ML estimates for real and hypothetical materials (not calculations)

Within ML-r²SCAN+U, Tl2Rh5O10 (P-1) is found to have an enthalpy of formation of -0.9 eV per atom.
Au6HfZr2 (C2/m) was studied in ML-r²SCAN, where its enthalpy of formation equals -0.6 eV per atom.
As4Ru3 (Pm) was studied in ML-r²SCAN+rVV10, where its enthalpy of formation equals -0.3 eV per atom.
Within ML-r²SCAN, In2Pt2RhY (P-3m1) is found to have an enthalpy of formation of -0.8 eV per atom.